Estimated by a model fitted to DFT

## wurtzite ZnO, As on Zn's site next to Mn on Zn's site
ML-HSE06 results
binding energy (positive if they attract) (As_Zn(+1) + Mn_Zn(0) → As_Zn–Mn_Zn(+1)): 0.26 eV

## silicon, interstitial Cu beside substitutional Au on the Si sublattice
estimated HSE06 results
binding energy (positive if they attract) (Fermi level at the conduction band's bottom): 1.16 eV

## cubic BN, gallium replacing a boron atom paired with a cobalt atom at an interstitial site
surrogate HSE06 results
remark: shallow levels aren't counted
transition level for 0/-1 relative to the VBM: 5.02 eV

## zircon, ZrSiO4, nearest-neighbour configuration of Ti occupying one Si site and a single Zn atom replacing Zr
surrogate HSE06 results
remark: shallow levels aren't counted
thermodynamic charge transition level (+1/0) from the valence band: 0.36 eV

## 3C-SiC [F-43m], F_C-Na_C complex
ML-predicted HSE06 results
binding energy of the complex formed via F_C(+1) + Na_C(0) → F_C–Na_C(+1): 2.58 eV

## monoclinic HfO2, nearest-neighbor pair of a hydrogen interstitial and a P_Hf substitution
estimated HSE06 results
remark: shallow levels aren't counted
CBM-referenced depth of ε(+2/0): 2.34 eV

## zinc-blende ZnS [F-43m], Be replacing a Zn atom next to a Cl_i interstitial
ML-estimated HSE06 results
remark: shallow levels aren't counted
thermodynamic charge transition level (+1/0) from the valence band: 1.14 eV

## alpha-quartz SiO2, vacancy of Si next to interstitial H
ML-estimated HSE06 results
binding energy (positive if they attract) (v_Si(-1) + H_i(+1) → v_Si–H_i(0)): 3.61 eV

## Hf0.5Zr0.5O2 in hafnia's polar orthorhombic form, with Hf and Zr in alternate (001) planes, 1NN complex of one As atom in place of a host Zr atom with the Ag_Zr substitutional defect
ML-HSE06 results
association energy for Ag_Zr(-3) + As_Zr(-1) → Ag_Zr–As_Zr(-4): 0.01 eV

## 2H-WS2 [P63/mmc], calcium at a tungsten site paired with the tungsten vacancy
estimated HSE06 results
Fermi-level-dependent binding energy at mid-gap: 1.41 eV

## 2H-WSe2 [P63/mmc], rhenium in place of one tungsten atom next to a Sr_W substitution
surrogate HSE06 results
binding energy for E_F pinned at the valence band's top: 0.28 eV

## diamond, B_C-Na_i complex
surrogate HSE06 results
binding energy with the Fermi level at mid-gap: 1.25 eV

## zinc-blende GaAs, interstitial Ge atom in the +1 charge state
surrogate r2SCAN results
energy barrier for diffusion (excluding formation): 0.77 eV

## 2H-AlN, Mn_i defect paired with substitutional Sc on the Al site at nearest-neighbour distance
estimated HSE06 results
binding energy evaluated at the valence band's top: 0.07 eV

## wurtzite GaN [P63mc], As-on-Ga substitution adjacent to O at a site normally held by N
surrogate HSE06 results
remark: shallow levels aren't counted
transition level above valence band (+1/-1): 3.15 eV

## bulk 2H-MoS2, complex of F on the S site and Nb in place of one Mo atom
surrogate HSE06 results
stabilization energy of the pair in F_S(0) + Nb_Mo(-1) → F_S–Nb_Mo(-1): 0.27 eV